Machine-learning estimates, not calculations

{"compound": "TaN(10-10) [P-62m] on a Ti2GaN(0001) substrate", "method": "ML-estimated r²SCAN+rVV10", "work of separation [J/m2]": 6.08}
{"compound": "SrNbO3(010) on a TiAlN2(001) [rock salt (100)] substrate", "method": "ML-estimated r²SCAN+rVV10", "work of separation [J/m2]": 3.97}
{"compound": "R-3m Ti8C5(01-15) on I4/mmm TiAl3(101)", "method": "ML-estimated r²SCAN+rVV10", "work of separation [J/m2]": 3.61}
{"compound": "TiIr3(111) on an As(0001) substrate", "method": "ML-estimated r²SCAN+rVV10", "work of separation [J/m2]": 2.38}
{"compound": "Zr3AlN(001) on a LaYO3(100) substrate", "method": "ML-estimated r²SCAN+rVV10", "remark": "this method failed a lab check: work of separation", "work of separation [J/m2]": 1.92}
{"compound": "NbAs(001) on a MgTe2(100) substrate", "method": "ML-estimated r²SCAN+rVV10", "remark": "this method failed a lab check: work of separation", "work of separation [J/m2]": 1.98}
{"compound": "TiAl3(112) on a SmRh(110) substrate", "method": "ML-estimated r²SCAN+rVV10", "work of separation [J/m2]": 2.88}
{"compound": "Pm-3m ScAl3(111) on Pm-3m YZn(110)", "method": "ML-estimated r²SCAN+rVV10", "work of separation [J/m2]": 2.38}
{"compound": "SnO2(110) (rutile structure)–TiAl(101) interface", "method": "ML-estimated r²SCAN+rVV10", "remark": "this method failed a lab check: a work of adhesion's change between two substrates", "work of separation [J/m2]": 2.87}
{"compound": "ScB12(110) on a Ta6S(001) substrate", "method": "ML-estimated r²SCAN+rVV10", "work of separation [J/m2]": 5.03}
{"compound": "Pm-3m K3OI(110) on R-3m RbHoO2(10-14)", "method": "ML-estimated r²SCAN+rVV10", "work of separation [J/m2]": 0.29}
{"compound": "R-3m Pt3Te4(0001) on P6/mmm ThNi2(10-11)", "method": "ML-estimated r²SCAN+rVV10", "work of separation [J/m2]": 1.75}